Surrogate-model predictions

[ML-predicted DFT-HSE06] HfO2 [Pca21], F on O's site next to Li on Hf's site (remark: shallow levels aren't counted): trap level E_t − E_v (+/0) = 0.96 eV